Estimates, from a fitted model

Columns: ML-estimated band gap [eV]; ML-estimated thermal conductivity λ [W/(m K)]; ML-estimated rigidity modulus [gigapascals]
Al₀.₄In₀.₆CuSe₂: 1.5 2.5 25
Mo₀.₄₉Se₂F₀.₅₁: 1.4 1.8 12
SbOsSe₀.₉₈S₀.₀₂: 0.71 6.6 90
Sn0.95In0.04Ga0.0388Al0.0012Te: 0.30 1.3 19
Zr0.7Ta0.3S3: 1.5 2.5 23
GdS₀.₁₅ClO₀.₈₅: 4.8 2.0 41
Ba₂CdSb₂: 0.75 0.8 19
BaAl₅HO₉: 6.0 2.7 53
Sb₀.₁₅Bi₀.₈₅I₃: 1.8 0.38 7.1
LiFe(SeO₄)₂: 2.4 3.2 31
Rb2Nd2Si3O10: 6.0 1.6 36
MnTl₄Ni₂Ge₉N₁₀: 1.4 3.6 45
PrZnAs₀.₉₈P₀.₀₂O: 1.8 2.9 43
Cs1.6Rb0.4Mo3N4O20: 3.2 1.2 13
Mn₃TeSe₆: 1.2 1.4 23
Bi₀.₉Sb₀.₁SeI: 1.3 0.60 11